Approximate values: calculated results with some random noise added.

Q: What is the approximate r2SCAN lowest energy found at a separation of 5.45 Å relative to the nearest-neighbor pair (charge state -1) for C on Si's site next to In on Si's site in diamond cubic Si (Fd-3m)? A: 0.6 eV.
Based on approximate r2SCAN, the lowest energy found at a separation of 5.08 Å relative to the nearest-neighbor pair (charge state +2) for a nearest-neighbor Cl_S–Re_Mo pair in 2H-molybdenum disulfide (#194) is estimated at -0.48 eV.
Our approximate r2SCAN estimate of the lowest energy found at a separation of 3.73 Å relative to the nearest-neighbor pair (charge state +1) for a nearest-neighbor F_N–Mg_Ga pair in wurtzite gallium nitride is 0.57 eV.
We consider a nearest-neighbor C_O–Hf_Zr pair in monoclinic zirconia (#14), for which the approximate r2SCAN lowest energy found at a separation of 4.05 Å relative to the nearest-neighbor pair (charge state -2) is -0.13 eV.
Within approximate r2SCAN, the lowest energy found at a separation of 3.08 Å relative to the nearest-neighbor pair (charge state +2) for a nearest-neighbor O_N–Ti_Al pair in wurtzite aluminum nitride (#186) comes to about -0.30 eV.
Property: lowest energy found at a separation of 4.44 Å relative to the nearest-neighbor pair (charge state +1); system: a nearest-neighbor F_O–Mg_Zn pair in IGZO (InGaZnO₄) (#10, ordered arrangement of the alloy atoms); approximate r2SCAN value: about -0.03 eV.
Modelling a nearest-neighbor N_O–N_O pair in rutile germanium dioxide with approximate r2SCAN, one finds that the lowest energy found at a separation of 4.41 Å relative to the nearest-neighbor pair (charge state -2) is about -0.02 eV.
